Values estimated by a neural network.

ML-r²SCAN+U run on CuMnInO4 (P2/m) finished: B_0 = 150 GPa
ML-DFT (r2SCAN) run on Sc16CdSn11 (P-4) finished: B_0 = 73 GPa
ML-r²SCAN with HSE06's shift run on amorphous Si20Ag20Ta60 (remark: a learned potential made the glass; this method failed a lab check) finished: predicted E_g (Tauc) = 2.6 eV
ML-hybrid DFT (HSE06) run on Cs2TlBr3 (C2/m) finished: predicted bandgap energy = 4.6 eV
ML-r²SCAN+rVV10 with HSE06 band edges run on Cd(0001) coating on LaInO3(010) finished: Schottky barrier Φ_n = 1.6 eV
ML-r²SCAN on a learned potential's paths run on Li5Ca3GeN5 (P1), N diffusion via vacancies, ion charge: -3, path: the easiest finished: migration energy = 1.5 eV
ML-G0W0 with spin-orbit coupling run on Ca15Te8P6 (C2221) finished: predicted bandgap energy = 1.9 eV
ML-DFT (r2SCAN) run on Rh, W at infinite dilution finished: solution enthalpy referenced to the pure solute element = -1.1 eV
ML-r²SCAN with HSE06 band edges run on CaIn2Se4 (Cccm), Se self-interstitial (Se_i), at the allowed chemical potentials that minimize its formation energy (remark: further charges may be stable) finished: E_form (E_F at midgap) = 0.9 eV
ML-DFT (r2SCAN) run on HfW2 contact on ZnTe(001) finished: interfacial energy γ = 1.0 J/m^2
ML-hybrid DFT (HSE06) run on K2NiF4-type K2FeF4 finished: ε_inf = 2.0
ML-hybrid DFT (HSE06) run on Ag6SeSCl2 (P1) finished: predicted bandgap energy = 1.6 eV
ML-DFT (r2SCAN) run on Ca2HC2 (I4/mmm), (110) surface finished: E_surf = 0.5 J/m^2
ML-DFT (r2SCAN) run on RbAu(SeO4)2 (C2/m) finished: B_0 = 24 GPa
ML-r²SCAN+rVV10 with HSE06 band edges run on monoclinic NbTe2(20-1) contact on cubic RbF(100) (remark: this method failed a lab check) finished: Schottky barrier Φ_n = 5.0 eV
ML-r²SCAN+rVV10 with HSE06 band edges run on tetragonal GeO2(110)/tetragonal Cu2ZnGeS4(001) finished: valence-band offset (GeO2 minus Cu2ZnGeS4) = -3.3 eV
ML-DFT (r2SCAN) run on ScRuZn2 (Fm-3m) finished: average linear thermal expansivity at room temperature = 13 ppm/°C
ML-DFT (r2SCAN) run on Sr2Ca3TaGe6 (R3m) finished: modulus of rigidity (G) = 34 GPa
ML-DFT (r2SCAN) run on Mg2HfO4 (Pmc21) finished: B_0 = 155 GPa
ML-DFT (r2SCAN) run on La2Si2As4RhF5 (P2/m), (111) surface finished: ionization potential (IP) = 4.6 eV
ML-r²SCAN+rVV10 run on Ge22Se44Te34 glass (remark: a learned potential made the glass) finished: elastic modulus (E) = 16 GPa
ML-r²SCAN+rVV10 with HSE06 band edges run on trigonal CaMg2N2(0001)/cubic Ge(110), lattice match 3 finished: valence-band offset (CaMg2N2 minus Ge) = -0.7 eV
ML-r²SCAN+U run on CoBr2·6H2O (C2/m) finished: enthalpy of formation = -1.1 eV per atom
ML-r²SCAN with HSE06 band edges run on LuY3Te6 (C2), Se atom occupying a Te lattice site (Se_Te) (remark: further charges may be stable) finished: charge-state transition level (0/-1) referenced to the VBM = 1.7 eV